Machine-learning estimates, not calculations

Q: What does ML-predicted hybrid DFT (HSE06) give for the (Cu_i + C_O) complex in θ-Al2O3?
A: The binding energy (positive if they attract) (between neutral defects) is 4.15 eV.